Formula  Theory  Remark  Work of separation [J/m²]
Si-terminated CoSi(111) (FeSi structure)–NiAl(110) interface  ML-r2SCAN+rVV10  this method failed a lab check  3.11
SiO2(101) (α-cristobalite structure)–V(110) interface  ML-r2SCAN+rVV10  this method failed a lab check  0.47
AlF3(01−12) (rhombohedral trifluoride structure)–TiN(001) interface  ML-r2SCAN+rVV10  this method failed a lab check  0.59
Ru(0001) on ScB2(10−11) (aluminium diboride structure)  ML-r2SCAN+rVV10  this method failed a lab check  4.22